Estimates for ideal, clean interfaces

{"compound": "tantalum triselenide (001) on top of gadolinium scandate (110)", "method": "estimated r2SCAN+rVV10", "remark": "this method failed a lab check: work of separation", "W_sep [J/m2]": 0.74}
{"compound": "tantalum (110) on top of bismuth metasilicate (110)", "method": "estimated r2SCAN+rVV10", "remark": "this method failed a lab check: work of separation", "W_sep [J/m2]": 2.67}
{"compound": "P63/mmc PdTe(10-10) on R-3c Al2O3(0001)", "method": "estimated r2SCAN+rVV10", "remark": "this method failed a lab check: work of separation", "W_sep [J/m2]": 0.46}
{"compound": "Pt(001) on PbO(001) (litharge structure)", "method": "estimated r2SCAN+rVV10", "remark": "this method failed a lab check: a work of adhesion's change between two substrates", "W_sep [J/m2]": 1.42}
{"compound": "trinickel silicide (110) on top of monoclinic bismuth vanadate (010)", "method": "estimated r2SCAN+rVV10", "remark": "this method failed a lab check: work of separation", "W_sep [J/m2]": 1.79}
{"compound": "1T'-MoTe2 (001) on top of Mn2Au (110)", "method": "estimated r2SCAN+rVV10", "W_sep [J/m2]": 0.99}
{"compound": "silicon ditelluride (0001) on top of tetragonal molybdenum dioxide (100)", "method": "estimated r2SCAN+rVV10", "W_sep [J/m2]": 0.45}
{"compound": "tetragonal barium titanate (110) on top of YNiBi (110)", "method": "estimated r2SCAN+rVV10", "W_sep [J/m2]": 1.61}
{"compound": "tantalum disulfide (0001) on top of tantalum diboride (10-11)", "method": "estimated r2SCAN+rVV10", "W_sep [J/m2]": 1.22}
{"compound": "aluminum diboride (0001) on top of zinc telluride (111)B", "method": "estimated r2SCAN+rVV10", "remark": "this method failed a lab check: work of separation", "W_sep [J/m2]": 0.51}
{"compound": "dihafnium sulfide (0001) on top of cesium (110)", "method": "estimated r2SCAN+rVV10", "W_sep [J/m2]": 1.29}
{"compound": "Pm-3m CoAl(110) on Fm-3m TiC(100)", "method": "estimated r2SCAN+rVV10", "W_sep [J/m2]": 2.87}
{"compound": "BaMoO3 (100) on top of copper(I) chloride (110)", "method": "estimated r2SCAN+rVV10", "remark": "this method failed a lab check: work of separation", "W_sep [J/m2]": 0.84}
{"compound": "gold (110) on top of copper zinc germanium selenide (101)", "method": "estimated r2SCAN+rVV10", "remark": "this method failed a lab check: work of separation", "W_sep [J/m2]": 1.32}
{"compound": "nickel disilicide (111) on top of scandium(III) selenide (001)", "method": "estimated r2SCAN+rVV10", "remark": "this method failed a lab check: work of separation", "W_sep [J/m2]": 0.7}
{"compound": "pentatitanium trisilicide (0001) on top of RbTbSe2 (0001)", "method": "estimated r2SCAN+rVV10", "remark": "this method failed a lab check: work of separation", "W_sep [J/m2]": 0.52}
{"compound": "Pna21 MgGeN2(010) on Fdd2 Ag2O3(010)", "method": "estimated r2SCAN+rVV10", "W_sep [J/m2]": 2.67}
{"compound": "LaPt2 (110) on top of AuZn (110)", "method": "estimated r2SCAN+rVV10", "W_sep [J/m2]": 2.59}
{"compound": "yttrium (0001)–lithium metasilicate (100) (lithium metasilicate type) interface", "method": "estimated r2SCAN+rVV10", "remark": "this method failed a lab check: a work of adhesion's change between two substrates", "W_sep [J/m2]": 0.73}
{"compound": "Ga(010) on TiC(110) (rock salt structure)", "method": "estimated r2SCAN+rVV10", "remark": "this method has passed no lab check, and failed one on pairs that react", "W_sep [J/m2]": 3.34}
{"compound": "Cmc21 Cs2Se3(010) on P-3m1 Nd2O2Se(01-11)", "method": "estimated r2SCAN+rVV10", "W_sep [J/m2]": 0.38}
{"compound": "NdPt2 (110) on top of strontium pyroniobate (010)", "method": "estimated r2SCAN+rVV10", "remark": "this method failed a lab check: work of separation", "W_sep [J/m2]": 1.37}
{"compound": "Hf3Si2 (110) on top of niobium arsenide (001)", "method": "estimated r2SCAN+rVV10", "W_sep [J/m2]": 4.72}
{"compound": "Pm-3m TmMg(110) on Pbcn Rh2O3(100)", "method": "estimated r2SCAN+rVV10", "remark": "this method failed a lab check: work of separation", "W_sep [J/m2]": 4.87}
{"compound": "Nb2Se (001) on top of potassium (110)", "method": "estimated r2SCAN+rVV10", "W_sep [J/m2]": 0.62}
{"compound": "titanium aluminide (101)–Al-terminated aluminum diboride (0001) (aluminium diboride type) interface", "method": "estimated r2SCAN+rVV10", "remark": "this method has passed no lab check, and failed one on pairs that react", "W_sep [J/m2]": 3.15}
{"compound": "Fm-3m Ni(100) on I41/amd Sn(101)", "method": "estimated r2SCAN+rVV10", "W_sep [J/m2]": 3.18}
{"compound": "beryllium (0001)–Si-terminated cobalt monosilicide (111) (FeSi type) interface", "method": "estimated r2SCAN+rVV10", "remark": "this method has passed no lab check, and failed one on pairs that react", "W_sep [J/m2]": 3.6}
{"compound": "ThNi2 (0001) on top of CaGa4O7 (100)", "method": "estimated r2SCAN+rVV10", "remark": "this method failed a lab check: work of separation", "W_sep [J/m2]": 2.6}
{"compound": "Pm-3m Ca3BiN(100) on R-3c Ga2O3(10-11)", "method": "estimated r2SCAN+rVV10", "W_sep [J/m2]": 2.31}
{"compound": "aluminum (111) on top of diplatinum silicide (100)", "method": "estimated r2SCAN+rVV10", "W_sep [J/m2]": 3.03}
{"compound": "I4/mcm Ta2Ni(110) on Im-3m V(110)", "method": "estimated r2SCAN+rVV10", "W_sep [J/m2]": 5.18}